Calculated results with some random noise added

## baddeleyite-type HfO2, S–Lu defect pair (S_O–Lu_Hf)
approximate HSE06 results
remark: a level of Lu_Hf–S_O may be missing
pairing energy for (Lu_Hf–S_O)′ formed from Lu_Hf′ + S_O× (energy cost of separating the pair): 0.43 eV